1. monoclinic PbPt3Cr4La6Ac2O24 (space group P21/c, #14): ML-r2SCAN+U and HSE06 static relative permittivity 26.2
2. monoclinic PuGeS3 (space group P21/c, #14): ML-r2SCAN and r2SCAN+rVV10 static relative permittivity 15.1
3. orthorhombic Ga5As2PSe3 (space group Pmm2, #25): ML-r2SCAN static relative permittivity 11.8
4. orthorhombic nickel disulfide (space group Pnnm, #58): ML-r2SCAN static relative permittivity 13.4
5. orthorhombic FeRbSe2 (space group Fddd, #70): ML-r2SCAN+rVV10 and HSE06 static relative permittivity 8.3
6. triclinic Ga7CuSi8O28 (space group P1, #1): ML-r2SCANh static relative permittivity 8.6
7. orthorhombic TaSnGaO6 (space group Pnn2, #34): ML-r2SCAN static relative permittivity 21.4
8. triclinic TcCo2Fe4TaO12 (space group P-1, #2): ML-r2SCAN+U and HSE06 static relative permittivity 20.6
9. monoclinic La2Ge2Sb8S17 (space group C2, #5): ML-r2SCAN+rVV10 and HSE06 static relative permittivity 32.4
10. monoclinic Al2Mg2CaN4 (space group Cm, #8): ML-r2SCAN static relative permittivity 14.0
11. SrY2O4 (space group Pnma): ML-HSE06 static relative permittivity 19.1
12. ScP3O9 (space group Cc): ML-r2SCAN static relative permittivity 6.18